Approximate values from a learned model (not first-principles results).

K₅AgPb₃I₁₂ [Pm] by ML-HSEsol => estimated direct band gap 3.15 eV
C₃H₃KN₁₀O₂ [P1̄] by ML-r2SCAN+rVV10 => estimated direct band gap 3.05 eV
K₂Ag₂NpS₄ [C2/m] by ML-r2SCAN+rVV10 => estimated direct band gap 0.99 eV
RaTe3 [P-421m] by ML-HSE => estimated direct band gap 1.58 eV
TlF₂ [I4/mcm] by ML-HSE => estimated direct band gap 3.45 eV
In₁₆H₁₃F₆N₅O [P1] by ML-r2SCAN+rVV10 => estimated direct band gap 1.64 eV
C12H10LiIN4 [P-1] by ML-HSE => estimated direct band gap 3.12 eV
Pr(OH)₂Cl [P2₁/m] by ML-HSE (remark: 4f levels left out) => estimated direct band gap 6.29 eV